According to ML-DFT-r2SCAN, AlNiPt6(001) in Fmmm, orthorhombic has a surface energy σ of 1.9 J/m².